Learned estimates of DFT results for possibly hypothetical materials.

ML-r2SCAN run on Co4Au (I4/m) finished: atomic volume = 12.2 Å³ per atom
ML-r²SCAN+rVV10 run on Na7Ga2Te14Mo7S9 (P-1) finished: atomic volume = 26.5 Å³ per atom